Task: estimate the ML-r2SCAN result for Ir5Ag3Tl2S10 [P42/mmc, tetragonal].
Answer: mh* 1.04 mₑ

Task: estimate the ML-HSE06 result for H_i in hexagonal GaErO3 (remark: further charges may be stable; 4f levels left out).
Answer: donor level (+1/0) above Ev 4.12 eV

Q: What does ML-r2SCAN give for Cu and Ca on each other's sites in Ca4CuAg [C2/c] (charge: 0)?
A: The site-exchange energy for two neighboring atoms is 1.48 eV.

Q: What does ML-r2SCAN+rVV10 give for TlRbS4 [P1, triclinic]?
A: The G is 6.9 GPa.

Q: What does ML-HSE06 with spin-orbit coupling where it matters, over all directions give for In2Te3S2 [C2/m]?
A: The electron band mass is 0.30 mₑ.

Q: What does ML-r2SCAN+rVV10 give for SmTl7BiP2S11 [C2/c]?
A: The formation energy per atom is -0.65 eV/atom.

Task: estimate the ML-r2SCAN result for amorphous Al41Mg36Si23 oxide (remark: a learned potential made the glass).
Answer: predicted band gap Eg including band-tail states 4.04 eV

Q: What does ML-HSE06 with spin–orbit coupling give for InGaP (50% In)/In0.375Ga0.625As0.75Sb0.25 (substrate: GaAs(001)) (remark: this method failed a lab check)?
A: The electron barrier from In0.5Ga0.5P into In0.375Ga0.625As0.75Sb0.25 is -0.41 eV.